This document contains no calculations or measurements, only machine-learned estimates of what each named method would give. Some random noise has been added.

Checked the estimated r2SCAN dopant segregation energy for the P_Si substitutional defect at the buried interface of Mg-covered Si(111) (remark: an idealized interface) and got -0.88 eV.
This section concerns a single Pt interstitial at the Ge(001) face beneath a layer of OsB2 (remark: an idealized interface), whose segregation energy (minimum dopant energy over interface sites minus its energy within the semiconductor) in estimated r2SCAN is -2.08 eV.
Estimated r2SCAN segregation energy (final minus initial energy as the dopant leaves the semiconductor interior for the best interface site) for a substitutional N atom at the boundary between Si(001) and a film of amorphous Sc0.8Y0.2O1.5 (remark: an idealized interface; a learned potential made the glass): -1.26 eV.
For TaRu (relaxed from COD 1523017) on Si(111) with one Co atom in an interstitial position at the interface (remark: an idealized interface), the bulk-to-interface segregation energy expected from estimated r2SCAN is -2.1 eV.
[estimated r2SCAN] The segregation energy per atom (most stable interface position minus a position inside the semiconductor) for interstitial N at an interface site in the LaSe/SiGe(001) stack (remark: an idealized interface) is -2.3 eV.
The estimated r2SCAN number for the interfacial segregation energy of a substitutional Sn atom at the interface that Si(001) forms with V3Ge (remark: an idealized interface) is -0.03 eV.
With the estimated r2SCAN functional, the segregation energy (dopant energy at the best interface site minus that inside the semiconductor) for Bi substituting for Si sitting between the Bi (arsenic type) film and the Si(001) surface (remark: an idealized interface) works out to about -1.58 eV.
Estimated segregation energy for the Au interstitial located at the Ge(001)/VSi2 boundary (remark: an idealized interface) (estimated r2SCAN): about -3.2 eV.
The predicted segregation energy (negative when the best interface site is more stable than a site inside the semiconductor) for C at a site normally held by Si at the boundary between Si(110) and a film of Cd (remark: an idealized interface), using estimated r2SCAN, is -0.6 eV.
The estimated r2SCAN functional places the interfacial segregation energy for interstitial F at an interface site in the amorphous Y0.8Al0.2O1.5/Si(001) stack (remark: an idealized interface; a learned potential made the glass) at -1.90 eV.
With the estimated r2SCAN functional, the segregation energy for one Pd atom in an interstitial position in the interfacial region of CuSe2/Si(001) (remark: an idealized interface) works out to -1.01 eV.
